ML estimates for materials that may not exist (not calculations).

[ML-r2SCAN meta-GGA] Ba1 Br6 Hf1 [No. 148]: mh = 2.64 m₀
[ML-r2SCAN meta-GGA] lithium metaborate [No. 152]: mh = 4.0 m₀
[ML-r2SCAN+U] Ba2V3Os3RuWO18 [P21/c]: mh = 4.5 m₀
[ML-r2SCAN+rVV10] C₈H₂₀Cl₄MoO₂ [No. 14]: mh = 18.5 m₀
[ML-r2SCAN+rVV10] Cl2 Cu1 H9 N3 Si12 Te1 [No. 9]: mh = 4.0 m₀
[ML-r2SCAN+rVV10] Br4 Cs2 Pt2 Se1 [No. 139]: mh = 2.33 m₀
[ML-r2SCAN+rVV10] TlSrPS4 [Pnma]: mh = 1.15 m₀
[ML-r2SCAN+rVV10] Br6 Ge1 Mg2 [No. 162]: mh = 1.39 m₀
[ML-r2SCAN+U] Al1 Co1 Cu1 O6 Y1 [No. 8]: mh = 4.5 m₀
[ML-r2SCAN, averaged at 300 K, over all directions] Ra2SiGe7O18 [P-42c]: ⟨mh*⟩ = 7.6 m₀
[ML-r2SCAN+rVV10] CsRbThCl6 [P-31c]: mh = 19.0 m₀
[ML-r2SCAN+rVV10] K1 Se2 Tm1 [No. 166]: mh = 0.67 m₀
[ML-r2SCAN+rVV10] As1 Ba4 Cl5 [No. 12]: mh = 2.28 m₀
[ML-r2SCAN+rVV10] Na9 Sm1 Te6 [No. 87]: mh = 1.11 m₀
[ML-r2SCAN+U] As2 Fe1 Ga1 O8 [No. 7]: mh = 8.6 m₀
[ML-r2SCAN+rVV10] AgNO2 [Imm2]: mh = 1.48 m₀